Machine-learning estimates, not calculations

When a K_i-O_i pair in m-HfO2 is calculated with ML-estimated hybrid DFT (HSE06) (remark: shallow levels aren't counted), the transition level above valence band (+2/+1) is 0.61 eV.

We ran ML-hybrid DFT (HSE06) on an As_Si-Bi_C pair in 4H-SiC (#186) (remark: shallow levels aren't counted) and found that its transition level below conduction band (+2/0) is 1.18 eV.

When Ba on Al's site next to interstitial N in α-Al2O3 (R-3c) is calculated with ML-estimated hybrid DFT (HSE06), the binding energy (positive if they attract) (Fermi level at the conduction band's bottom) is -0.31 eV.